Estimates, from a fitted model

ML-estimated band gap [electron volts]
SrGeO₂, 2.78
GdIO, 4.51
Na₂.₈₅Li₀.₁₅SbO₄, 4.00
Cr₃YLiTe₄, 0.48
Zr₂Gd₂S₂O₅ (space group I4/mmm, #139), 3.18
SnAg₄Cl₆, 3.02
Sr₅Ge₂N₆ (space group C2/m, #12), 2.26
Bi₂Ba₂Se₅, 0.88
Ga₀.₁B₀.₉, 1.89
EuRbH₃, 2.17
MgSr₂N₂ (space group I4/mmm, #139), 1.65
Cs2AgBi0.8B0.2Br6, 2.21
Ge₀.₄₄Sn₀.₅₆O, 1.50
FeAl₂S₄, 1.93
VLiC₂O₄, 1.89
Ba₃Si₀.₀₅Ge₀.₉₅O, 0.55